Estimates, from a fitted model

Columns: ML-estimated high-frequency dielectric constant; ML-estimated Debye temperature θ_D [K]; ML-estimated average atomic volume [Å³]; ML-estimated bulk modulus B [GPa]; ML-estimated highest phonon frequency [cm⁻¹]
ZnP2Pb3O9 4.02, 286, 13.97, 64, 1092
Ge₂Sb₂Te₄S [R3̄m] 35.2, 191, 28.2, 40.0, 225
calcium nitride chloride (Ca₂NCl) 4.05, 437, 19.09, 66, 435
MgFeF₅ 2.17, 492, 12.28, 61, 656
SrMg₂V₂O₈ 3.56, 494, 12.19, 89, 934
gold dioxide (AuO₂) 7.9, 257, 12.76, 77, 727
PbZr₀.₂₅Ti₀.₇₅O₃ 5.8, 306, 13.22, 78, 782
Fe₂Si₃W₃O₁₄ 3.95, 450, 11.57, 147, 1036
Ba₄SP₂ 7.3, 200, 33.7, 35.4, 302
antimony(V) fluoride (SbF₅) 2.03, 234, 15.06, 14.2, 745
AgIr2Br7 5.4, 130, 26.4, 24.2, 243
Al0.41Tl0.01In0.04Ga0.54N 4.72, 675, 11.27, 194, 776
Cr4Cd2SnS10 7.5, 292, 19.61, 91, 394
RbMgSb 6.9, 216, 33.7, 23.6, 259
CaTm2O4 3.78, 410, 13.55, 124, 646
NaTaTl4GeS7 6.5, 152, 25.6, 26.5, 448